Estimates for ideal, clean interfaces

Q: What does surrogate r²SCAN+rVV10 give for cubic Nb3Sn(100)/tetragonal Nb3Si(100)?
A: The work of separation per unit area is 4.8 J/m2.

Task: estimate the surrogate r²SCAN+rVV10 result for orthorhombic Sr2Ta2O7(010)/cubic La2O3(110).
Answer: work of separation per unit area 1.6 J/m2

Q: What does surrogate r²SCAN+rVV10 give for orthorhombic Ru5Si3(010)/hexagonal Hf(10-10)?
A: The work of separation per unit area is 4.9 J/m2.

Q: What does surrogate r²SCAN+rVV10 give for cubic LaSn3(100)/fcc Co(100)?
A: The work of separation per unit area is 3.1 J/m2.

Q: What does surrogate r²SCAN+rVV10 give for rock-salt PaN(100)/TiO2(101) [I41/amd] (remark: this method failed a lab check: work of separation)?
A: The work of separation per unit area is 2.3 J/m2.

Task: estimate the surrogate r²SCAN+rVV10 result for β-BaCu4S3(011)/rhombohedral Al2O3(0001).
Answer: work of separation per unit area 0.9 J/m2

Q: What does surrogate r²SCAN+rVV10 give for cubic CoSi(100)/orthorhombic LaAsTe(101) (remark: this method failed a lab check: work of separation)?
A: The work of separation per unit area is 1.1 J/m2.

Q: What does surrogate r²SCAN+rVV10 give for cubic PtSn2(110)/fcc Pt(100)?
A: The work of separation per unit area is 3.2 J/m2.

Q: What does surrogate r²SCAN+rVV10 give for cubic CoSi(100)/hexagonal Tm(0001)?
A: The work of separation per unit area is 4 J/m2.

Q: What does surrogate r²SCAN+rVV10 give for I4/mcm CuAl2(110) on C2/m CoGe(110)?
A: The work of separation per unit area is 3.3 J/m2.

Q: What does surrogate r²SCAN+rVV10 give for cubic ZrRh3(100)/monoclinic Ni3Sn4(001)?
A: The work of separation per unit area is 4.3 J/m2.

Task: estimate the surrogate r²SCAN+rVV10 result for tetragonal Zr3Te(101)/bcc Li(110).
Answer: work of separation per unit area 1.5 J/m2

Q: What does surrogate r²SCAN+rVV10 give for tetragonal Hf3Te2(001)/bcc W(100)?
A: The work of separation per unit area is 1.9 J/m2.

Task: estimate the surrogate r²SCAN+rVV10 result for cubic Cu3Au(110)/antifluorite K2S(111) (remark: this method failed a lab check: work of separation).
Answer: work of separation per unit area 0.7 J/m2

Task: estimate the surrogate r²SCAN+rVV10 result for hexagonal VP(10-10)/pyrite-type RuTe2(100) (remark: this method failed a lab check: work of separation).
Answer: work of separation per unit area 1.3 J/m2

Q: What does surrogate r²SCAN+rVV10 give for hexagonal Cr2AlC(0001)/trigonal AlPO4(0001) (remark: this method failed a lab check: work of separation)?
A: The work of separation per unit area is 1.9 J/m2.